Estimated by a model fitted to DFT

Compound	Space group	System	Theory	Result
monoclinic zirconium dioxide	-	lanthanum–nickel complex (La_Zr–Niᵢ)	ML-predicted HSE06	association energy (La_Zr⁻ + Niᵢ²⁺ → (La_Zr–Niᵢ)⁺, > 0 is attractive) 0.68 eV
monoclinic hafnia	-	calcium–iron complex (Ca_Hf–Fe_Hf)	ML-estimated HSE06	association energy (Ca_Hf²⁻ + Fe_Hf⁻ → (Ca_Hf–Fe_Hf)³⁻, > 0 is attractive) -0.24 eV
wurtzite aluminum nitride	P6₃mc	titanium–tungsten complex (Ti_Al–W_Al)	estimated HSE06	association energy (Ti_Al⁰ + W_Al⁺ → (Ti_Al–W_Al)⁺, > 0 is attractive) 0.39 eV
monoclinic gallium(III) oxide	-	arsenic–tellurium complex (As_O–Te_O)	ML-estimated HSE06	association energy (neutral pair from neutral constituents, > 0 is attractive) 0.56 eV
2H-WSe2	P63/mmc	Na on W's site next to O on Se's site	ML-HSE06	association energy (n-type limit, EF = Ec, > 0 is attractive) 0.82 eV
C-type scandia	-	boron–hydrogen complex (B_Sc–Hᵢ)	ML-predicted HSE06	association energy (neutral pair from neutral constituents, > 0 is attractive) 1.68 eV
zinc-blende CdTe	F-43m	I on Te's site next to In on Cd's site	ML-estimated HSE06	association energy (p-type limit, EF = Ev, > 0 is attractive) -0.32 eV
HfZrO4	Pc	Lu on Zr's site next to Si on Zr's site, an ordered alloy	ML-estimated HSE06	association energy (neutral pair from neutral constituents, > 0 is attractive) 0.75 eV
beta-silicon nitride	P6₃/m	gallium–vacancy complex (Ga_N–V_Si)	surrogate HSE06	association energy (neutral pair from neutral constituents, > 0 is attractive) 7.92 eV
zinc-blende gallium antimonide	-	gallium–chromium complex (Ga_Sb–Crᵢ)	estimated HSE06	association energy (Ga_Sb²⁻ + Crᵢ⁺ → (Ga_Sb–Crᵢ)⁻, > 0 is attractive) 0.93 eV
wurtzite GaN	P63mc	Ge on Ga's site next to Mo on Ga's site	ML-predicted HSE06	association energy (Ge_Ga⁺ + Mo_Ga³⁺ → (Ge_Ga–Mo_Ga)⁴⁺, > 0 is attractive) -1.46 eV
h-BN	P63/mmc	I on N's site next to Y on B's site	surrogate HSE06	association energy (I_N⁰ + Y_B⁻ → (I_N–Y_B)⁻, > 0 is attractive) 1.69 eV
cubic indium(III) oxide	-	arsenic–lithium complex (As_O–Li_In)	ML-predicted HSE06	association energy (neutral pair from neutral constituents, > 0 is attractive) 4.49 eV
rutile SnO2	P42/mnm	Mg on Sn's site next to Sr on Sn's site	ML-HSE06	association energy (EF = Ev + Eg/2, > 0 is attractive) 0.72 eV
zinc-blende SiGe	F-43m	Br on Ge's site next to interstitial Be, an ordered alloy	ML-HSE06	association energy (EF = Ev + Eg/2, > 0 is attractive) 0.82 eV
4H-silicon carbide	-	gallium–vacancy complex (Ga_C–V_C)	ML-estimated HSE06	association energy (Ga_C⁻ + V_C²⁺ → (Ga_C–V_C)⁺, > 0 is attractive) 2.1 eV
α-aluminum oxide	R3̄c	germanium–lithium complex (Ge_Al–Li_Al)	estimated HSE06	association energy (neutral pair from neutral constituents, > 0 is attractive) 5.53 eV
MgO	Fm-3m	Sn on Mg's site next to interstitial F	surrogate HSE06	association energy (neutral pair from neutral constituents, > 0 is attractive) 4.06 eV
diamond-cubic Ge	Fd-3m	interstitial H next to interstitial K	ML-predicted HSE06	association energy (EF = Ev + Eg/2, > 0 is attractive) 0.67 eV
InGaZnO4	P2/m	As on In's site next to interstitial N, an ordered alloy	ML-HSE06	association energy (As_In²⁺ + Nᵢ⁰ → (As_In–Nᵢ)²⁺, > 0 is attractive) 0.49 eV
zinc-blende gallium(III) arsenide	F4̄3m	silicon–manganese complex (Si_As–Mnᵢ)	estimated HSE06	association energy (Si_As⁻ + Mnᵢ²⁺ → (Si_As–Mnᵢ)⁺, > 0 is attractive) 0.93 eV
2H-molybdenum disulphide	P6₃/mmc	nitrogen–potassium complex (N_S–Kᵢ)	estimated HSE06	association energy (N_S⁻ + Kᵢ⁺ → (N_S–Kᵢ)⁰, > 0 is attractive) 0.71 eV
zinc-blende boron arsenide	-	indium–nitrogen complex (In_B–N_As)	surrogate HSE06	association energy (neutral pair from neutral constituents, > 0 is attractive) 1.04 eV
cubic indium(III) phosphide	F4̄3m	vacancy–manganese complex (V_In–Mnᵢ)	ML-HSE06	association energy (V_In³⁻ + Mnᵢ⁺ → (V_In–Mnᵢ)²⁻, > 0 is attractive) 2.14 eV
ZnTe	F-43m	interstitial Na next to interstitial Ni	ML-HSE06	association energy (Naᵢ⁺ + Niᵢ⁰ → (Naᵢ–Niᵢ)⁺, > 0 is attractive) 0.11 eV
rutile GeO2	P42/mnm	Sb on Ge's site next to interstitial Fe	ML-HSE06	association energy (neutral pair from neutral constituents, > 0 is attractive) 0.16 eV
hexagonal lanthana	P3̄m1	germanium–sulfur complex (Ge_La–S_O)	surrogate HSE06	association energy (Ge_La⁺ + S_O⁰ → (Ge_La–S_O)⁺, > 0 is attractive) 1.44 eV
hafnium orthosilicate	I4₁/amd	zirconium–potassium complex (Zr_Hf–Kᵢ)	estimated HSE06	association energy (p-type limit, EF = Ev, > 0 is attractive) 0.07 eV
alpha-quartz silicon dioxide	P3₂21	sodium–carbon complex (Na_Si–Cᵢ)	ML-predicted HSE06	association energy (Na_Si⁰ + Cᵢ²⁺ → (Na_Si–Cᵢ)²⁺, > 0 is attractive) 4.1 eV
diamond (carbon)	-	silver–platinum complex (Ag_C–Pt_C)	estimated HSE06	association energy (p-type limit, EF = Ev, > 0 is attractive) 4.89 eV
ZrSiO4	I41/amd	Mo on Si's site next to Y on Zr's site	ML-predicted HSE06	association energy (neutral pair from neutral constituents, > 0 is attractive) 4.02 eV
sphalerite zinc(II) selenide	-	silver–vacancy complex (Ag_Zn–V_Se)	ML-predicted HSE06	association energy (n-type limit, EF = Ec, > 0 is attractive) 0.98 eV